Estimated by a model fitted to DFT

theta-Al2O3 (C2/m), interstitial Cr next to interstitial Ni | ML-estimated HSE06 hybrid DFT | complex binding energy (neutral pair from neutral constituents, positive = bound): 0.74 eV
m-ZrO2, complex of a Mo substitutional on Zr and a Si substitutional on Zr | ML-HSE06 hybrid DFT | complex binding energy (Mo(Zr)^1- + Si(Zr)^1- -> (Mo(Zr)–Si(Zr))^2-, positive = bound): 0.01 eV
bixbyite Y2O3, interstitial B (B(i)) diffusion, charge state +3 | ML-r2SCAN meta-GGA | migration barrier: 2.05 eV
antiferrodistortive TiSrO3, complex of a Fe substitutional on Ti and a Zn substitutional on Sr | surrogate HSE06 hybrid DFT (remark: shallow levels aren't counted) | ε(3+/2+) − Ev: 0.4 eV